Predictions of a model fitted to DFT for materials that may not exist (not calculations):

## Pbcm CaNb2O4(010) on Pnma LaBO3(011)
ML-r2SCAN+rVV10 results
remark: this method failed a lab check
work of separation: 2.0 J/m²